Estimates for ideal, clean interfaces

At the ML-predicted r2SCAN+rVV10 level, cubic Al(100) on top of orthorhombic NdRhO3(001) (remark: this method failed a lab check: work of separation) shows a work of separation of 3.25 J/m².

According to ML-predicted r2SCAN+rVV10, P63/mcm Hf5Si3(10-10) on F-43m GaP(110) (remark: this method failed a lab check: work of separation) has a work of separation of 2.71 J/m².

According to ML-predicted r2SCAN+rVV10, cubic MgPd(100) on top of tetragonal BaHI(001) (remark: this method failed a lab check: work of separation) has a work of separation of 0.76 J/m².

At the ML-predicted r2SCAN+rVV10 level, rhombohedral Ba2BiSbO6(10-11) on top of tetragonal CsAgO(100) shows a work of separation of 0.74 J/m².

At the ML-predicted r2SCAN+rVV10 level, I4/mmm Mn2Au(001) on P-62m TaN(10-11) shows a work of separation of 3.01 J/m².

According to ML-predicted r2SCAN+rVV10, orthorhombic YFeO3(100) on top of tetragonal CsAuCl3(112) has a work of separation of 0.67 J/m².

At the ML-predicted r2SCAN+rVV10 level, the AgMg(110)–rock salt-structured KBr(110) interface (remark: this method failed a lab check: a work of adhesion's change between two substrates) shows a work of separation of 0.33 J/m².

At the ML-predicted r2SCAN+rVV10 level, cubic V3Sn(100) on top of tetragonal In(110) shows a work of separation of 2.14 J/m².

At the ML-predicted r2SCAN+rVV10 level, orthorhombic Na2PtO2(001) on top of cubic ThNiSn(100) shows a work of separation of 1.35 J/m².

At the ML-predicted r2SCAN+rVV10 level, cubic Cu(111) on top of cubic ScAl3(100) shows a work of separation of 3.15 J/m².

According to ML-predicted r2SCAN+rVV10, cubic ZrW2(110) on top of cubic YPo(100) has a work of separation of 2.45 J/m².

According to ML-predicted r2SCAN+rVV10, the Ba(110)–calcium hexaboride-structured YB6(111) interface (remark: this method has passed no lab check, and failed one on pairs that react) has a work of separation of 1.33 J/m².

At the ML-predicted r2SCAN+rVV10 level, trigonal PdTe2(0001) on top of hexagonal ZrTe(10-11) shows a work of separation of 1.94 J/m².

At the ML-predicted r2SCAN+rVV10 level, tetragonal Ti5Se4(100) on top of cubic LaBi(100) shows a work of separation of 0.52 J/m².

According to ML-predicted r2SCAN+rVV10, rhombohedral Pd20Te7(01-12) on top of orthorhombic LaRh(001) has a work of separation of 2.72 J/m².

According to ML-predicted r2SCAN+rVV10, Pn-3m Ag2O(100) on Fm-3m Li3Sb(100) has a work of separation of 2.82 J/m².

According to ML-predicted r2SCAN+rVV10, orthorhombic Pd2B(010) on top of cubic InSb(100) (remark: this method failed a lab check: work of separation) has a work of separation of 1.73 J/m².

At the ML-predicted r2SCAN+rVV10 level, orthorhombic ZrGe(001) on top of trigonal Ti2O(01-11) shows a work of separation of 2.62 J/m².

At the ML-predicted r2SCAN+rVV10 level, cubic Ta(110) on top of SiO2(001) (I-42d) (remark: this method failed a lab check: work of separation) shows a work of separation of 2.76 J/m².

At the ML-predicted r2SCAN+rVV10 level, tetragonal Zr2Ni(211) on top of cubic Ni3Si(110) shows a work of separation of 4.84 J/m².

At the ML-predicted r2SCAN+rVV10 level, Fd-3m YPt2(111) on P63/mmc MoS2(0001) (remark: this method failed a lab check: work of separation) shows a work of separation of 1.5 J/m².

At the ML-predicted r2SCAN+rVV10 level, cubic NbRh3(111) on top of hexagonal Sm(0001) shows a work of separation of 3.7 J/m².

At the ML-predicted r2SCAN+rVV10 level, orthorhombic YSi(001) on top of trigonal BaSb2O6(10-12) (remark: this method failed a lab check: work of separation) shows a work of separation of 2.33 J/m².

According to ML-predicted r2SCAN+rVV10, cubic HfRu(100) on top of cubic GaAs(110) (remark: this method failed a lab check: work of separation) has a work of separation of 2.95 J/m².

According to ML-predicted r2SCAN+rVV10, P6222 NbSi2(0001) on Pnma SrZrO3(010) (remark: this method failed a lab check: work of separation) has a work of separation of 1.73 J/m².

According to ML-predicted r2SCAN+rVV10, orthorhombic Ir3Si4(100) on top of cubic Fe3Al(100) has a work of separation of 4.24 J/m².

According to ML-predicted r2SCAN+rVV10, tetragonal CrO2(110) on top of tetragonal Zr3Te(101) has a work of separation of 3.6 J/m².

At the ML-predicted r2SCAN+rVV10 level, hexagonal AlTi4N3(0001) on top of orthorhombic K2PtS2(001) (remark: this method failed a lab check: work of separation) shows a work of separation of 0.47 J/m².

According to ML-predicted r2SCAN+rVV10, cubic LaZn(110) on top of tetragonal FePd(101) has a work of separation of 2.82 J/m².

At the ML-predicted r2SCAN+rVV10 level, Pnma NiSi(011) on P4/mbm Nb3Si2(110) shows a work of separation of 3.92 J/m².

At the ML-predicted r2SCAN+rVV10 level, tetragonal ZrSiO4(110) on top of cubic RbHgF3(100) shows a work of separation of 1.74 J/m².

At the ML-predicted r2SCAN+rVV10 level, Pm-3n Nb3Ge(110) on P4/mmm MnPd(110) shows a work of separation of 3.51 J/m².